Nb7Ge3 (010) (space group #62) / ML-r2SCAN meta-GGA / E_vac − EF 4.18 eV
YB2 on a CdTe(001) substrate / ML-r2SCAN with HSE06 band edges (remark: this method failed a lab check) / Schottky barrier height for electrons 0.27 eV
Pb2Mn3O8 (010) (space group #12) / ML-r2SCAN+rVV10 / ionization energy 5.24 eV
Hf2Ir5InB2 (001) (space group #127) / ML-RPBE / RPBE-calculated nitrogen adsorption energy ΔE_N* -0.19 eV
largely disordered LaRe on amorphous HfO2 with 2 O/nm² between them / ML-r2SCAN meta-GGA (remark: a learned potential made the glass; this method failed a lab check) / effective work function of the metal on the dielectric 3.31 eV
MnNi7 (space group #143) / ML-DFT (PBEsol) / electron-phonon resistivity at 300 K 4.28 μΩ-cm
interface of InAs with MgSe grown on CdSe(110) / ML-HSE06 + SOC (remark: this method failed a lab check) / CBO (MgSe − InAs) 1.21 eV
CaSnS3 (space group #62), neutral Ca monovacancy, Ca-rich growth conditions / ML-r2SCAN meta-GGA / ΔEf 6.59 eV
PuPt3W (space group #20) / ML-r2SCAN meta-GGA / predicted band gap Eg 0.00 eV
γ′-Cu3Al(100) on top of monoclinic As2Te3(100) / ML-r2SCAN+rVV10 with HSE06 band edges (remark: this method failed a lab check) / Schottky barrier height for electrons 0.20 eV
single-layer MoSi2N4 in contact with ZrSiS / ML-r2SCAN+rVV10 with HSE06 band edges (remark: this method failed a lab check) / Schottky barrier height for electrons 1.26 eV
monoclinic V2O5(001)/tetragonal CuGaS2(110) / ML-r2SCAN+rVV10 (remark: this method failed a lab check) / interfacial work of separation 0.50 J m⁻²
Mo(110) on Mg-terminated MgB2(0001) / ML-r2SCAN+rVV10 (remark: this method failed a lab check) / interfacial work of separation 3.31 J m⁻²
tin(IV) selenite (space group #14), F at the O position / ML-DD-RSH-CAM (remark: further charges may be stable) / (0/1−) thermodynamic transition level above the valence band edge 4.88 eV
hexagonal V2AlC(0001)/cubic TmAu(111) / ML-r2SCAN+rVV10 (remark: this method failed a lab check) / interfacial work of separation 3.14 J m⁻²
neodymium tantalate (space group #14) / ML-r2SCAN meta-GGA / effective mass of electrons 1.28 mₑ
monoclinic Co2Al9(001) on top of orthorhombic ZnGeN2(010) / ML-r2SCAN+rVV10 with HSE06 band edges (remark: this method failed a lab check) / Schottky barrier height for electrons 1.06 eV
BaNaBiSe3 (space group #11) / ML-r2SCAN+rVV10 (remark: without LO-TO splitting) / top zone-centre optical mode 188 1/cm
Sr2SiO4 (space group P21/c), interstitial O / ML-r2SCAN with HSE06 band edges (remark: further charges may be stable) / (1+/0) thermodynamic transition level above the valence band edge 0.98 eV
Ba on an InAlAs2(001) substrate / ML-r2SCAN meta-GGA / specific interfacial energy -2.22 J m⁻²
ScRh4Al (space group #216) / ML-r2SCAN, from the Fermi surface / average unscreened plasma frequency 4.17 eV
NbSi12W4Au (space group #2) / ML-r2SCAN meta-GGA / predicted band gap Eg 0.00 eV
a-Zn–As–Se (19 at.% Zn, 13 at.% As and 68 at.% Se) / ML-r2SCAN with HSE06's shift (remark: a learned potential made the glass; this method failed a lab check) / predicted Tauc gap energy ET 1.53 eV
Ba3CaPu2O9 (space group #164) / ML-HSE06 hybrid DFT / predicted band gap Eg 3.03 eV
La2ZnScS5 (space group #36) / ML-r2SCAN meta-GGA / free-carrier plasma frequency 2.13 eV
ordered Sn0.2Si0.8Te0.8Se0.2 (space group #160) / ML-r2SCAN meta-GGA / bulk modulus K 38.7 GPa
In2SiS3 (space group P-1), (111) surface, from the bulk band edges / ML-r2SCAN+rVV10 / ionization energy 4.85 eV
calcium metatantalate (space group #60) / ML-r2SCAN meta-GGA / average linear thermal expansion coefficient at 300 K 6.6 ppm/K
Sr(111) on OsO2(110) / ML-r2SCAN+rVV10 (remark: this method failed a lab check) / interfacial work of separation 3.40 J m⁻²
Am6Mg3Mn4O18 (space group #2) / ML-r2SCAN meta-GGA / isotropic average of the lattice thermal conductivity tensor at 300 K without isotopic disorder (phonon Boltzmann equation, r2SCAN meta-GGA) 3.08 W/(m·K)
K3SbO (space group #2) / ML-r2SCAN+rVV10 / predicted band gap Eg 1.18 eV
Ti2Mn2HfRhGe2 (space group #115) / ML-r2SCAN meta-GGA / modulus of rigidity (G) 88 GPa